Estimates, from a fitted model

For each compound: ML-estimated volume per atom [Å³]; ML-estimated formation enthalpy [eV/atom]; ML-estimated Debye temperature [K]; ML-estimated thermal conductivity k [W/(cm K)]; ML-estimated temperature of fusion [K]
CoCd4B3O10 = 11.2, -1.94, 386, 0.0270, 1499
BrK0.3Na0.7 (No. 62) = 30, -1.92, 198, 0.0151, 901
GdPtZr = 22, -0.91, 204, 0.077, 1838
Rb3RuSi3H2O10 (No. 62) = 14.7, -2.33, 338, 0.0180, 1110
Zn11Mn4O24 = 11.9, -1.54, 378, 0.0273, 1132
Ti2CuSe4 = 20, -1.05, 254, 0.0212, 1381
MnVS3 = 17.2, -1.00, 327, 0.0248, 1276
BiS (No. 14) = 27, -0.30, 163, 0.0097, 970
Nd2(Ru2Si)3 = 16.3, -0.61, 347, 0.121, 1936
Cs3.94K0.06P21I = 29, -0.35, 187, 0.0130, 823
Cs2CuCl1.59Br2.41 (No. 139) = 34, -1.56, 120, 0.0070, 684
KLaGe8S8 = 24, -0.65, 252, 0.0088, 993
LuSiCu2 = 15.5, -0.51, 328, 0.248, 1509
CeSiAg (P-3m1) = 23, -0.56, 267, 0.0238, 1514
Yb2N10Ru3 = 10.2, -0.25, 466, 0.155, 1525
KZr2NiF11 = 14.6, -3.53, 357, 0.0179, 1174